Surrogate-model predictions

Q: What does ML-predicted r2SCAN+rVV10 give for P63/mmc Ru2B3(10-12) on P21/c MoO2(010)?
A: The work of separation is 2.35 J m⁻².

Q: What does ML-predicted r2SCAN+rVV10 give for BiAlO3(11-20) (R3c)/AlN(11-20) (P63mc)?
A: The work of separation is 2.77 J m⁻².

Task: estimate the ML-predicted r2SCAN+rVV10 result for NbAs2(10-1) (C2/m)/SrGeTeO6(0001) (P312) (remark: this method failed a lab check: work of separation).
Answer: work of separation 0.52 J m⁻²

Q: What does ML-predicted r2SCAN+rVV10 give for Nb6C5(110) (C2/m)/Co2B(110) (I4/mcm)?
A: The work of separation is 4.34 J m⁻².

Task: estimate the ML-predicted r2SCAN+rVV10 result for NiTe2(0001) (P-3m1)/BaMoO3(111) (Pm-3m).
Answer: work of separation 1.84 J m⁻²

Task: estimate the ML-predicted r2SCAN+rVV10 result for Ti(10-10) (P63/mmc)/NbB(111) (Cmcm).
Answer: work of separation 4.86 J m⁻²

Q: What does ML-predicted r2SCAN+rVV10 give for RuS2(100) (Pa-3)/GaP(100) (F-43m)?
A: The work of separation is 1.51 J m⁻².

Q: What does ML-predicted r2SCAN+rVV10 give for Fm-3m ThSe(100) on R-3m KLaTe2(10-14) (remark: this method failed a lab check: work of separation)?
A: The work of separation is 0.57 J m⁻².

Task: estimate the ML-predicted r2SCAN+rVV10 result for BaPd(010) (Cmcm)/RuSi(110) (P213) (remark: this method failed a lab check: work of separation).
Answer: work of separation 2.03 J m⁻²

Task: estimate the ML-predicted r2SCAN+rVV10 result for SnS2(0001) (P-3m1)/SiC2N4(111) (Pn-3m).
Answer: work of separation 0.26 J m⁻²

Q: What does ML-predicted r2SCAN+rVV10 give for RuSb2(110) (Pnnm)/RbTbSe2(10-14) (R-3m)?
A: The work of separation is 0.43 J m⁻².

Q: What does ML-predicted r2SCAN+rVV10 give for YSi2(001) (I41/amd)/YCrO3(001) (Pnma) (remark: this method failed a lab check: work of separation)?
A: The work of separation is 1.37 J m⁻².

Q: What does ML-predicted r2SCAN+rVV10 give for MnGa(001) (P4/mmm)/MoO2(001) (P42/mnm)?
A: The work of separation is 2.74 J m⁻².

Q: What does ML-predicted r2SCAN+rVV10 give for YRh2(110) (Fd-3m)/LaNi2(100) (Fd-3m)?
A: The work of separation is 3.25 J m⁻².

Q: What does ML-predicted r2SCAN+rVV10 give for ScPt(110) (Pm-3m)/KTbS2(10-14) (R-3m) (remark: this method failed a lab check: work of separation)?
A: The work of separation is 1.17 J m⁻².

Task: estimate the ML-predicted r2SCAN+rVV10 result for NdGaO3(100) (Pnma)/Cu2ZnGeSe4(001) (I-42m).
Answer: work of separation 0.76 J m⁻²

Q: What does ML-predicted r2SCAN+rVV10 give for TiRe(111) (Pm-3m)/AuSn4(001) (Ccce)?
A: The work of separation is 3.44 J m⁻².

Q: What does ML-predicted r2SCAN+rVV10 give for LaNi2(110) (Fd-3m)/Li(110) (Im-3m)?
A: The work of separation is 1.51 J m⁻².

Task: estimate the ML-predicted r2SCAN+rVV10 result for HfTe3(001) (P21/m)/SrHfO3(001) (Pnma) (remark: this method failed a lab check: work of separation).
Answer: work of separation 0.44 J m⁻²

Q: What does ML-predicted r2SCAN+rVV10 give for Ta2Ni(110) (I4/mcm)/BaBr2(001) (Pnma) (remark: this method failed a lab check: work of separation)?
A: The work of separation is 1.24 J m⁻².

Task: estimate the ML-predicted r2SCAN+rVV10 result for Ba3SnO(110) (Pm-3m)/GdAlO3(100) (Pnma) (remark: this method failed a lab check: work of separation).
Answer: work of separation 0.69 J m⁻²

Q: What does ML-predicted r2SCAN+rVV10 give for PdGa(110) (P213)/NbC(100) (Fm-3m)?
A: The work of separation is 1.85 J m⁻².

Task: estimate the ML-predicted r2SCAN+rVV10 result for ScB12(111) (Fm-3m)/TiW(111) (Fd-3m) [bcc (111)].
Answer: work of separation 5.66 J m⁻²

Task: estimate the ML-predicted r2SCAN+rVV10 result for WC(10-11) (P-6m2)/BaPdS2(110) (Cmcm) (remark: this method failed a lab check: work of separation).
Answer: work of separation 1.98 J m⁻²